ML-r²SCAN+rVV10 with HSE06 band edges predicts that Br on Te's site in Cu4TiTe4 (space group I-42m) (remark: further charges may be stable) has a (1-/0) acceptor level above the valence band of 1.4 eV.